According to ML-r²SCAN, scandium bismuth telluride (Sc23Bi8Te7) (space group Pmmn) has a product of bulk resistivity and mean free path (ρ0λ) along the optimal axis of 24.5 ×10⁻¹⁶ Ω m².
According to ML-r²SCAN, CaRu6Al4 (space group P-6m2) has a product of bulk resistivity and mean free path (ρ0λ) along the optimal axis of 9.9 ×10⁻¹⁶ Ω m².
At the ML-r2SCAN+rVV10 level, Ir1 Pt7 S42 Se2 Ta14 (space group P6/mmm) shows a product of bulk resistivity and mean free path (ρ0λ) along the optimal axis of 37.5 ×10⁻¹⁶ Ω m².
According to ML-r²SCAN, Co3 Fe2 Ir5 Mg2 Zn2 (space group C2/m) has a product of bulk resistivity and mean free path (ρ0λ) along the optimal axis of 14.1 ×10⁻¹⁶ Ω m².
At the ML-r²SCAN level, C1 In1 Sb1 Y4 (space group Cmcm) shows a product of bulk resistivity and mean free path (ρ0λ) along the optimal axis of 111 ×10⁻¹⁶ Ω m².
According to ML-r²SCAN, the La-Cu-Ni-Au compound La3Cu2Ni2Au18 (space group Cmmm) has a product of bulk resistivity and mean free path (ρ0λ) along the optimal axis of 13.8 ×10⁻¹⁶ Ω m².
According to ML-r²SCAN, Fe5Ge6IrC4 (space group P3m1) has a product of bulk resistivity and mean free path (ρ0λ) along the optimal axis of 25.4 ×10⁻¹⁶ Ω m².
According to ML-r²SCAN, the La-In-Ni compound LaIn11Ni (space group C2/m) has a product of bulk resistivity and mean free path (ρ0λ) along the optimal axis of 14.1 ×10⁻¹⁶ Ω m².
According to ML-r²SCAN, the Sr-La-Sn-Au compound SrLaSn3Au6 (space group R-3m) has a product of bulk resistivity and mean free path (ρ0λ) along the optimal axis of 16.2 ×10⁻¹⁶ Ω m².
At the ML-r2SCAN+rVV10 level, Bi1 Li2 Sb1 Te4 (space group I-4m2) shows a product of bulk resistivity and mean free path (ρ0λ) along the optimal axis of 140 ×10⁻¹⁶ Ω m².
At the ML-r2SCAN+rVV10 level, Y7AuSe5 (space group Cmcm) shows a product of bulk resistivity and mean free path (ρ0λ) along the optimal axis of 21.2 ×10⁻¹⁶ Ω m².
According to ML-r²SCAN, yttrium niobium phosphide (Y4NbP5) (space group I4) has a product of bulk resistivity and mean free path (ρ0λ) along the optimal axis of 22.1 ×10⁻¹⁶ Ω m².
According to ML-r2SCAN+rVV10, CsCuTiTeSe2 (space group P21/m) has a product of bulk resistivity and mean free path (ρ0λ) along the optimal axis of 146 ×10⁻¹⁶ Ω m².
At the ML-r²SCAN level, Sr2Li2Ca2AlZn6 (space group Cm) shows a product of bulk resistivity and mean free path (ρ0λ) along the optimal axis of 14.4 ×10⁻¹⁶ Ω m².
At the ML-r²SCAN level, niobium iron boride (NbFe2B2) (space group I4/mmm) shows a product of bulk resistivity and mean free path (ρ0λ) along the optimal axis of 10.0 ×10⁻¹⁶ Ω m².
According to ML-r²SCAN, Sc3Ru4Pd (space group R-3m) has a product of bulk resistivity and mean free path (ρ0λ) along the optimal axis of 10.0 ×10⁻¹⁶ Ω m².